Estimates for ideal, clean interfaces

Zr3Te(100) (I-4) on top of LaRu2(110) (Fd-3m) by estimated r2SCAN+rVV10 -> work of interfacial separation 3.63 J m-2
Pm-3m YMg(100) on P6/mmm YB2(10-11) by estimated r2SCAN+rVV10 -> work of interfacial separation 2.23 J m-2
Co(10-10) (P63/mmc) on top of CaO(100) (Fm-3m) by estimated r2SCAN+rVV10 (remark: this method failed a lab check: work of separation) -> work of interfacial separation 1.08 J m-2
Co2MnSi(111) (Fm-3m) on top of PtTe2(0001) (P-3m1) by estimated r2SCAN+rVV10 -> work of interfacial separation 2.51 J m-2
RuAl(110) on B-terminated aluminium diboride-type MgB2(10−14) by estimated r2SCAN+rVV10 (remark: this method has passed no lab check, and failed one on pairs that react) -> work of separation (WoS) 2.81 J m-2
P6/mmm TaB2(10-11) on P42/mnm GeO2(100) by estimated r2SCAN+rVV10 (remark: this method failed a lab check: work of separation) -> work of interfacial separation 1.03 J m-2
Mg(10-10) (P63/mmc) on top of Ga(100) (Cmce) by estimated r2SCAN+rVV10 -> work of interfacial separation 1.39 J m-2
K(100) (Im-3m) on top of NaMgF3(101) (Pnma) by estimated r2SCAN+rVV10 (remark: this method failed a lab check: work of separation) -> work of interfacial separation 0.27 J m-2
I41/amd BaCu2O2(001) on F-43m BeS(100) by estimated r2SCAN+rVV10 -> work of interfacial separation 1.61 J m-2
TaB(010) (Cmcm) on top of SrTl(110) (Pm-3m) by estimated r2SCAN+rVV10 -> work of interfacial separation 2.58 J m-2
I4/mcm TlInTe2(110) on P63/mmc LaSeF(10-12) by estimated r2SCAN+rVV10 -> work of interfacial separation 0.81 J m-2
ScS(100) (Fm-3m) on top of RuAl(110) (Pm-3m) by estimated r2SCAN+rVV10 -> work of interfacial separation 2.37 J m-2
Pna21 MgGeN2(010) on R-3m Ba3V2O8(0001) by estimated r2SCAN+rVV10 -> work of interfacial separation 0.8 J m-2
ScVO4(101) (I41/amd) on top of HfSiO4(101) (I41/amd) by estimated r2SCAN+rVV10 -> work of interfacial separation 3 J m-2
CuPd(110) on BaO-terminated cubic perovskite-type BaTiO3(001) by estimated r2SCAN+rVV10 (remark: this method failed a lab check: a work of adhesion's change between two substrates) -> work of separation (WoS) 0.85 J m-2
Pmmn Cu3Al(100) on R-3m LiPb(01-12) by estimated r2SCAN+rVV10 -> work of interfacial separation 1.56 J m-2
Fm-3m HfN(100) on P63/mmc BaAgP(0001) by estimated r2SCAN+rVV10 (remark: this method failed a lab check: work of separation) -> work of interfacial separation 0.41 J m-2
RhSi(110) (P213) on top of RuSb2(110) (Pnnm) by estimated r2SCAN+rVV10 (remark: this method failed a lab check: work of separation) -> work of interfacial separation 1.75 J m-2
Pbcn Mo2C(111) on P-6m2 NbN(10-11) by estimated r2SCAN+rVV10 -> work of interfacial separation 4.3 J m-2
P6222 NbGe2(10-10) on Fd-3m ZnGa2O4(110) by estimated r2SCAN+rVV10 (remark: this method failed a lab check: work of separation) -> work of interfacial separation 1.71 J m-2
P-3m1 TiTe2(0001) on I4/mcm CuAl2(110) by estimated r2SCAN+rVV10 -> work of interfacial separation 0.68 J m-2
Pm-3m Ni3Ge(111) on Fm-3m Xe(100) by estimated r2SCAN+rVV10 (remark: this method failed a lab check: work of separation) -> work of interfacial separation 0.29 J m-2
Hf2S(0001) (P63/mmc) on top of HfB2(10-11) (P6/mmm) by estimated r2SCAN+rVV10 -> work of interfacial separation 4.34 J m-2
PtGe(101) (Pnma) on top of Cu3Sn(021) (Pmmn) by estimated r2SCAN+rVV10 -> work of interfacial separation 2.22 J m-2
W(100) (Im-3m) on top of LiC(101) (Immm) by estimated r2SCAN+rVV10 (remark: this method failed a lab check: work of separation) -> work of interfacial separation 2.85 J m-2
P-3m1 TiTe2(0001) on Pnma YCuS2(001) by estimated r2SCAN+rVV10 (remark: this method failed a lab check: work of separation) -> work of interfacial separation 0.36 J m-2
LaMg3(111) (Fm-3m) on top of Hf2S(0001) (P63/mmc) by estimated r2SCAN+rVV10 -> work of interfacial separation 2.41 J m-2
ZrMo2(100) (Fd-3m) on top of Al(110) (Fm-3m) by estimated r2SCAN+rVV10 -> work of interfacial separation 4.21 J m-2
Pt3Ge(101) (I4/mcm) on top of In(110) (I4/mmm) by estimated r2SCAN+rVV10 -> work of interfacial separation 2.32 J m-2
Li2O(111) (Fm-3m) on top of Ca3AsN(110) (Pnma) by estimated r2SCAN+rVV10 -> work of interfacial separation 0.72 J m-2
TaTe2(20-1) (C2/m) on top of La2O2Te(101) (I4/mmm) by estimated r2SCAN+rVV10 (remark: this method failed a lab check: work of separation) -> work of interfacial separation 0.66 J m-2
Cu3Au(100) (Pm-3m) on top of ZrSiS(001) (P4/nmm) by estimated r2SCAN+rVV10 -> work of interfacial separation 1.54 J m-2